Estimates for ideal, clean interfaces

crystal; functional; remark; work of separation [J/m²]
B₁₃C₂(0001) (R-3m)/LaS(100) (Fm-3m) junction; ML-estimated r²SCAN+rVV10; -; 1.9
Ta₅B₆(010) (Cmmm)/RbHoO₂(10-14) (R-3m) junction; ML-estimated r²SCAN+rVV10; this method failed a lab check: work of separation; 1.1
ZrSi₂(001) (Cmcm)/Pt₂Si(101) (I4/mmm) junction; ML-estimated r²SCAN+rVV10; -; 3
WC(10-10) (P-6m2)/CuSe₂(001) (Pnnm) junction; ML-estimated r²SCAN+rVV10; -; 1.5
KMgH₃(110) (Pm-3m)/K₂Te(110) (Fm-3m) junction; ML-estimated r²SCAN+rVV10; -; 0.5
Sr₃SnO(110) (Pm-3m)/CdTe(110) (F-43m) junction; ML-estimated r²SCAN+rVV10; this method failed a lab check: work of separation; 0.9
Fd-3m La2Hf2O7(110) on Fm-3m BaF2(110); ML-estimated r²SCAN+rVV10; -; 0.7
HfC(100) (Fm-3m)/LaOBr(001) (P4/nmm) junction; ML-estimated r²SCAN+rVV10; this method failed a lab check: work of separation; 0.3